At the ML-r2SCAN+rVV10 level, the (010) surface plane of As2GaInSn (space group Imm2) shows a surface energy of 0.72 J/m².

According to ML-DFT-r2SCAN, the (130) surface of Hf4GaB2 (space group Cmcm) has a DFT-r2SCAN adsorption energy of atomic carbon of 0.70 eV.

According to ML-r2SCAN+rVV10, the B-ended AlB2(0001) (aluminium diboride structure)/CuAu(101) interface (remark: this method failed a lab check) has a reversible work per unit area to separate the interface into two free surfaces of 2.64 J/m².

According to ML-r2SCAN with HSE06's shift, glassy Si0.71Hf0.29O1.48N0.35 (remark: a learned potential made the glass; this method failed a lab check) has an estimated E_g (Tauc) of 4.87 eV.

According to ML-HSE06 + SOC, an AlSb0.25P0.75/In0.3125Al0.6875As0.3125P0.6875 heterostructure, pseudomorphic on InP(001) (remark: this method failed a lab check) has a ΔE_c (In0.3125Al0.6875As0.3125P0.6875 relative to AlP0.75Sb0.25) of 0.20 eV.

According to ML-r2SCAN, without spin-orbit coupling, over all directions, Be4Ga2N8NbTa (space group P-1) has an electron effective mass of 1.12 m0.

At the ML-DFT-HSE06 level, AsBrCd2 (space group P2/m) shows an estimated energy gap of 1.36 eV.

According to ML-DFT-r2SCAN, O16SnSr6Te2Zn2 (space group Fm-3m) has an α_V/3 at room temperature of 11.7 ppm/K.

According to an ML model of a dielectric-dependent hybrid + SOC, a PbSnO3/KSb0.5Nb0.5O3 heterostructure, pseudomorphic on SrTiO3(001) (remark: this method failed a lab check) has a ΔE_v (PbSnO3 relative to KNb0.5Sb0.5O3) of 1.02 eV.

According to ML-DFT-r2SCAN, Fe3La5 (space group P-1) has a formation energy per atom of 0.19 eV atom⁻¹.

At the ML-r2SCAN+rVV10 level, AgCa2Si (space group R3m) shows a shear modulus μ of 14.4 GPa.

At the ML-r2SCAN+rVV10 with HSE06 band edges level, SiC(110) (F-43m) grown on tetragonal ZnF2(100), lattice match 3 shows a ΔE_v (SiC relative to ZnF2) of 3.89 eV.

At the ML-HSE06 + SOC level, a GaSb/In0.25Al0.75As0.3125Sb0.6875 heterostructure, pseudomorphic on InAs(001) (remark: this method failed a lab check) shows a ΔE_c (In0.25Al0.75As0.3125Sb0.6875 relative to GaSb) of 0.35 eV.

According to ML-DFT-r2SCAN, the α-Ga2O3(0001)–TaB interface has an interface energy E_int of 0.00 J/m².

According to ML-DFT-r2SCAN, AlFe9MnSSi3 (space group Cmcm) has a shear modulus μ of 70 GPa.

According to ML-DFT-HSE06, a Rb vacancy defect in C2CsO4Rb (space group Pnma) (remark: further charges may be stable) has a (1-/0) level relative to the valence band maximum of 0.94 eV.

At the ML-r2SCAN+rVV10 with HSE06 band edges level, Cmcm TiSi2(021) on Cmc21 Mg2PN3(100) (remark: this method failed a lab check) shows an n-type barrier height of 2.97 eV.

At the ML-DFT-r2SCAN level, Ba3Ca20O11Se (space group Cm) shows a bulk modulus B_0 of 29.7 GPa.

At the ML-r2SCAN+rVV10 level, the Ga2O3(11−20) (corundum structure)/Zn(0001) interface (remark: this method failed a lab check) shows a reversible work per unit area to separate the interface into two free surfaces of 0.61 J/m².

At the ML-DFT-r2SCAN level, the (211) surface of Ta2MoIr (space group Fm-3m) shows a surface energy of 2.91 J/m².

At the ML-r2SCAN+rVV10 with HSE06 band edges level, the GaN(11−20) (wurtzite structure)/Pd(001) interface shows an n-type barrier height of 1.63 eV.

According to an ML model of a learned potential, glassy Al2O3-SiO2-MgO (molar ratio 31.6:43.4:25) has a ρ of 2.65 g/cc.

At the ML-r2SCAN and PBEsol+U level, Ag3PS3 (space group C2/c) shows a low-frequency dielectric constant of 11.2.

According to ML-DFT-r2SCAN, Ge2In5La4Si8 (space group Pc) has a shear modulus μ of 35.9 GPa.

At the ML-DFT-HSE06 level, interstitial O in C12H22N6O10 (space group P-1) (remark: further charges may be stable) shows a (0/1+) level relative to the valence band maximum of 0.83 eV.

At the ML-DFT-HSE06 level, Ca3Cl8Na2 (space group R-3m) (remark: without LO-TO splitting) shows a highest phonon wavenumber at q = 0 (without LO–TO splitting) of 280 cm-1.

At the ML-r2SCAN+rVV10 level, BaGe4O9 (space group P321) shows a formation energy per atom of -2.14 eV atom⁻¹.

At the ML-r2SCAN+rVV10 level, a neutral Pb vacancy defect in GePbTe2 (space group R3m) (under lead-rich conditions) shows a formation enthalpy of 0.75 eV.

According to ML-DFT-HSE06, AlO7VW (space group Pnma) has an optical dielectric constant of 3.45.

According to ML-DFT-r2SCAN, PtSc (space group R-3m) has a resistivity ρ at 300 K of 18.1 μΩ-cm.

According to ML-PBEsol+U, FeN (space group F-43m) (remark: without LO-TO splitting) has a highest phonon wavenumber at q = 0 (without LO–TO splitting) of 551 cm-1.

According to ML-DFT-r2SCAN, the (001) surface plane of O3Sc (space group P21/m) has an ionization potential (IP) of 7.13 eV.